At the ML-r²SCAN with HSE06 band edges level, LaC2 on Si(001), with segregated Ga (remark: this method failed a lab check) shows an n-type barrier height of 0.3 eV.

At the ML-r²SCAN with HSE06's shift level, a-Si27Al9.5La3.2O34.3N25.9 (remark: a learned potential made the glass; this method failed a lab check) shows an estimated E_Tauc of 5.2 eV.